Machine-learning estimates, not calculations

{"formula": "TmTl(111) on top of WSi2(110)", "xc": "ML-r2SCAN+rVV10", "work of separation [J/m²]": 2.66}
{"formula": "Hf2S(0001) on top of RuP2(001)", "xc": "ML-r2SCAN+rVV10", "remark": "this method failed a lab check: work of separation", "work of separation [J/m²]": 4.4}
{"formula": "Im-3m Nb(111) on Pm-3m HfRu(100)", "xc": "ML-r2SCAN+rVV10", "work of separation [J/m²]": 5.04}
{"formula": "Fm-3m Ir(110) on Pnnm PtGe2(110)", "xc": "ML-r2SCAN+rVV10", "work of separation [J/m²]": 3.75}
{"formula": "tetragonal PbTiO3(100) on top of LaAsTe(001)", "xc": "ML-r2SCAN+rVV10", "work of separation [J/m²]": 1.47}
{"formula": "Ni2Si(101) on top of ThNi2(0001)", "xc": "ML-r2SCAN+rVV10", "work of separation [J/m²]": 4.28}
{"formula": "Fm-3m PaAs(100) on Pm-3m LaCd(110)", "xc": "ML-r2SCAN+rVV10", "work of separation [J/m²]": 1.6}
{"formula": "ZrW2(110) on top of LaCuO3(11-20)", "xc": "ML-r2SCAN+rVV10", "work of separation [J/m²]": 6}
{"formula": "Pmmn Ag3Sn(001) on R-3m CuRhO2(01-12)", "xc": "ML-r2SCAN+rVV10", "remark": "this method failed a lab check: work of separation", "work of separation [J/m²]": 1.55}
{"formula": "Sn(100) on top of ilmenite-type CaSnO3(01-12)", "xc": "ML-r2SCAN+rVV10", "remark": "this method failed a lab check: work of separation", "work of separation [J/m²]": 0.92}
{"formula": "Co2FeAl(111) on top of Bi2Se3(0001)", "xc": "ML-r2SCAN+rVV10", "remark": "this method failed a lab check: work of separation", "work of separation [J/m²]": 1.75}
{"formula": "Pd(110) on top of Nb5Te4(110)", "xc": "ML-r2SCAN+rVV10", "work of separation [J/m²]": 2.31}
{"formula": "F-43m ZnS(110) on R-3m NaInSe2(10-14)", "xc": "ML-r2SCAN+rVV10", "work of separation [J/m²]": 0.58}
{"formula": "Cs2ZrCl6(111) on top of PbI2(0001) [4H polytype]", "xc": "ML-r2SCAN+rVV10", "work of separation [J/m²]": 0.18}
{"formula": "AuSn(0001) on top of cubic La(100)", "xc": "ML-r2SCAN+rVV10", "work of separation [J/m²]": 3.23}
{"formula": "Pd3Sn(110) on top of Pt3Si(11-1)", "xc": "ML-r2SCAN+rVV10", "work of separation [J/m²]": 3.23}
{"formula": "HoMg(100) on top of MgO(100)", "xc": "ML-r2SCAN+rVV10", "remark": "this method failed a lab check: work of separation", "work of separation [J/m²]": 0.87}
{"formula": "InGaSb2(100) [zincblende (110)] on top of Bi2O2Se(101)", "xc": "ML-r2SCAN+rVV10", "work of separation [J/m²]": 0.27}
{"formula": "Pnma ZrPtGe(100) on P63/mmc Ru(10-10)", "xc": "ML-r2SCAN+rVV10", "work of separation [J/m²]": 4.69}
{"formula": "HgCdTe2(112) [zincblende (110)] on top of Li3Sb(110)", "xc": "ML-r2SCAN+rVV10", "work of separation [J/m²]": 1.16}
{"formula": "W2C(111) on top of Hf2N2S(01-11)", "xc": "ML-r2SCAN+rVV10", "remark": "this method failed a lab check: work of separation", "work of separation [J/m²]": 2.22}
{"formula": "NbPd3(112) on top of SnS2(0001)", "xc": "ML-r2SCAN+rVV10", "remark": "this method failed a lab check: work of separation", "work of separation [J/m²]": 1.78}
{"formula": "TaN(110) (rock salt type)/Ir(111) interface", "xc": "ML-r2SCAN+rVV10", "remark": "this method has passed no lab check, and failed one on pairs that react", "work of separation [J/m²]": 4.54}
{"formula": "Cmcm FeAl6(111) on Cmcm CrB(010)", "xc": "ML-r2SCAN+rVV10", "work of separation [J/m²]": 4.18}
{"formula": "orthorhombic perovskite-structured NaTaO3(001)/Ag(111) interface", "xc": "ML-r2SCAN+rVV10", "remark": "this method failed a lab check: a work of adhesion's change between two substrates", "work of separation [J/m²]": 0.63}
{"formula": "Zr2Si(001) on top of CoF2(100)", "xc": "ML-r2SCAN+rVV10", "remark": "this method failed a lab check: work of separation", "work of separation [J/m²]": 2.68}
{"formula": "Cu3Al(001) on top of hexagonal BN(0001)", "xc": "ML-r2SCAN+rVV10", "remark": "this method failed a lab check: work of separation", "work of separation [J/m²]": 0.54}
{"formula": "PdHg(101) on top of Nd2O3(01-11)", "xc": "ML-r2SCAN+rVV10", "remark": "this method failed a lab check: work of separation", "work of separation [J/m²]": 0.92}
{"formula": "PrH2(110) on top of SrTiO3(110)", "xc": "ML-r2SCAN+rVV10", "remark": "this method failed a lab check: work of separation", "work of separation [J/m²]": 2.01}
{"formula": "KO(111) on top of CaMgC2O6(10-14)", "xc": "ML-r2SCAN+rVV10", "work of separation [J/m²]": 0.41}
{"formula": "Fm-3m InTe(111) on F-43m GaP(111)A", "xc": "ML-r2SCAN+rVV10", "remark": "this method failed a lab check: work of separation", "work of separation [J/m²]": 1.21}
{"formula": "Pt3Si(10-1) on top of Ti2InN(0001)", "xc": "ML-r2SCAN+rVV10", "work of separation [J/m²]": 4.93}